| Crystal | Symmetry | Functional | Result |
|---|---|---|---|
| CaNH | Pnma | ML-DFT-r2SCAN | lattice contribution to the static dielectric constant 16.8 |
| SrRaGe | No. 216 | ML-DFT-r2SCAN | cohesive energy 2.91 eV atom⁻¹ |
| VMg3O4 | No. 221 | ML-r²SCAN+U | bulk modulus divided by modulus of rigidity 1.32 |
| K2NCl5 | I4mm | ML-r²SCAN+U+rVV10 | magnetic moment per atom 0.000 Bohr magnetons per atom |
| Ba5P4Te4S7 | Imm2 | ML-r²SCAN+rVV10 and r²SCAN | m*_pol (electron) 0.72 m_0 |
| Pd2IrY2Sr4 | No. 13 | ML-DFT-r2SCAN | lightness in the CIE L*a*b* color space 74.8 |
| PtAgBr2F4 | No. 12 | ML-DFT-r2SCAN | SOC-corrected formation energy -1.08 eV atom⁻¹ |
| ZrB2 | No. 191 | ML-DFT-PBEsol | Young modulus 548 GPa |